| Compound | Symmetry | System | Method | Remark | Result |
|---|---|---|---|---|---|
| amorphous P72Ga11Al9Sn8 oxide | - | - | ML-r²SCAN+rVV10 | a learned potential made the glass | Young's modulus of elasticity 58 GPa |
| Yb/ZnS (001) | - | - | ML-r2SCAN meta-GGA | - | interface energy E<sub>int</sub> -4.51 J/m2 |
| SnGaBaH | P3m1 | K<sub>Ba</sub> | ML-r²SCAN with HSE06 band edges | further charges may be stable | acceptor ionization energy (-1/0) 0.01 eV |
| Al<sub>4</sub>AsP<sub>3</sub> | P-43m | C<sub>As</sub> | ML-HSE06 hybrid DFT | further charges may be stable | acceptor ionization energy (-1/0) 0.07 eV |
| LuSi/GaAs (100) | - | - | ML-r²SCAN with HSE06 band edges | this method failed a lab check | n-type barrier height 0.36 eV |
| monolayer PbI2 on HfTe2 | - | - | ML-r²SCAN+rVV10 | - | unrelaxed separation energy per unit area 0.20 J/m2 |
| amorphous Nb74Hf19Ba7 oxide | - | - | ML-r²SCAN+rVV10 | a learned potential made the glass | volumetric mass density 5.16 g cm⁻³ |
| Ga impurity in Ir at T = 550 K | - | - | ML-r2SCAN meta-GGA | - | free energy change per solute atom on segregation from the bulk to grain boundaries -0.43 eV |
| Al<sub>3</sub>Sc (111) on top of Si<sub>2</sub>N<sub>2</sub>O (110) | - | - | ML-r²SCAN+rVV10 with HSE06 band edges | - | n-type barrier height 3.71 eV |
| LiGe<sub>2</sub>Te<sub>3</sub> | C2/m | - | ML-HSE06 hybrid DFT | - | ion-clamped dielectric constant 13.3 |
| Sr4LaZn5 | P4/mmm | - | ML-r²SCAN, quasi-harmonic to first order | - | direction-averaged linear expansion coefficient α<sub>L</sub>(300 K) computed with the r2SCAN functional 19.0 ppm/K |
| Ni2ZrO4 | P1 | - | ML-r²SCAN+U+rVV10 | - | formation enthalpy -2.26 eV per atom |